monoclinic CrTeI (P2_1/c, #14)
functional: ML-r²SCAN+rVV10
remark: without LO-TO splitting
top zone-centre optical mode: 260 cm^-1

hexagonal Hf2N2S (P6_3/mmc, #194)
functional: ML-DFT (r2SCAN)
remark: without LO-TO splitting
top zone-centre optical mode: 662 cm^-1

tetragonal Na2Fe2OSe2 (I4/mmm, #139)
functional: ML-DFT (r2SCAN)
remark: without LO-TO splitting
top zone-centre optical mode: 432 cm^-1

orthorhombic Mg2CoV2O8 (Cmce, #64)
functional: ML-r²SCAN+U
remark: without LO-TO splitting
top zone-centre optical mode: 907 cm^-1